Estimated by a model fitted to DFT

Task: estimate the ML-estimated HSE06 result for interstitial Co directly beside Ga substituting for Al in wurtzite AlN [P63mc].
Answer: pair binding energy (Ga_Al(0) + Co_i(0) → Ga_Al–Co_i(0)) 0.16 eV

Q: What does ML-predicted HSE06 give for the 1NN complex of a single N atom replacing O with substitutional Be on the Hf site in ferroelectric orthorhombic HfO2 (remark: shallow levels aren't counted)?
A: The 0/-1 ionization level above the VBM is 2.68 eV.

Q: What does ML-predicted HSE06 give for a missing aluminum atom beside lithium replacing an aluminum atom in rhombohedral LaAlO3 [R-3c] (remark: shallow levels aren't counted)?
A: The (0/-1) level measured from the valence band maximum is 1.07 eV.

Q: What does surrogate HSE06 give for the F_Te-Si_Te pair in zinc-blende CdTe?
A: The energy lowering upon pairing, F_Te(+1) + Si_Te(0) → F_Te–Si_Te(+1) is 0.37 eV.